Estimates, from a fitted model

# ML-estimated lattice constant [Å]; ML-estimated thermal conductivity [W m⁻¹ K⁻¹]; ML-estimated enthalpy of formation [eV/atom]; ML-estimated Debye temperature θ_D [kelvin]
ScMgGa (P-62m, no. 189), 7.22 4.1 -0.51 437
BaSrHf2S6 (I-42m), 6.79 1.2 -2.08 277
Zn20Ir2Pt (Fd-3m), 11.08 21 -0.22 300
KTmO<sub>2</sub> (R-3m, no. 166), 3.414 5.6 -3.14 403
Fe<sub>2</sub>Si<sub>2</sub>Tb (I4/mmm, no. 139), 3.903 14 -0.61 425
ErMgGe (P-62m, no. 189), 6.47 12 -0.71 325
Rb4SbAuF12 (Fm-3m), 8.23 0.9 -2.47 178
Co<sub>0.59</sub>Zn<sub>0.41</sub>O (Fm-3m, no. 225), 3.785 6.2 -1.46 473
Co<sub>3</sub>Mo<sub>3</sub>C<sub>0.8</sub>N<sub>0.2</sub> (Fd-3m, no. 227), 11.43 3.7 -0.11 491
Co6TbGe4 (No. 187), 6.54 12 -0.40 417
Cr<sub>2</sub>NaYO<sub>8</sub> (I-4, no. 82), 5.560 3.1 -2.31 405
CuZn<sub>0.87</sub>Ag<sub>0.13</sub> (P4/mmm, no. 123), 3.581 110 -0.11 311
Zr0.87Fe2.13 (Fd-3m), 7.52 15 -0.23 425
BSb<sub>0.25</sub>As<sub>0.75</sub> (F-43m, no. 216), 5.133 270 -0.07 589
SmTeCl (P4/nmm, no. 129), 4.446 1.4 -2.06 231
Cs<sub>3</sub>ZnH<sub>5</sub> (I4/mcm, no. 140), 8.31 1.3 -0.32 167
Sr<sub>3</sub>Ni<sub>1.9</sub>Al<sub>0.1</sub>O<sub>7</sub> (I4/mmm, no. 139), 5.568 1.9 -2.13 399
Mg<sub>0.6</sub>Zn<sub>0.4</sub>GeF<sub>6</sub> (R-3, no. 148), 5.495 3.5 -2.98 388
Nb<sub>2</sub>SSb (P6<sub>3</sub>/mmc, no. 194), 3.662 14 -0.75 301
SmLi3Sb2 (No. 164), 4.517 2.2 -0.91 294
half-Heusler HoSbPt, 6.47 3.0 -1.29 262
Ho<sub>6</sub>ReO<sub>12</sub> (R-3, no. 148), 9.97 2.5 -3.51 394
RhBr<sub>3</sub> (rhodium(III) bromide) (R-3c, no. 167), 6.69 1.9 -0.57 178
Sr<sub>4</sub>Te<sub>3</sub>O (R-3m, no. 166), 5.512 2.2 -2.18 198
Sr<sub>2</sub>HoNiO<sub>3</sub> (I4/mmm, no. 139), 4.330 6.6 -2.63 350
KCoAsS<sub>4</sub> (R-3, no. 148), 8.79 1.5 -0.61 218
AsCrF6 (I4/mmm), 5.958 1.5 -2.43 288
SrIn3Mg (I4mm), 4.892 30 -0.39 225
Lu<sub>2</sub>Pd<sub>17</sub> (P6<sub>3</sub>/mmc, no. 194), 6.80 44 -0.37 263
In3FeO6 (R-3), 7.66 8 -1.85 449
Dy<sub>2</sub>Be<sub>2</sub>GeS<sub>7</sub> (P-42<sub>1</sub>m, no. 113), 8.81 1.8 -1.50 345
ZnCr<sub>10</sub>F<sub>3</sub> (P-3m1, no. 164), 4.743 5.6 -0.72 474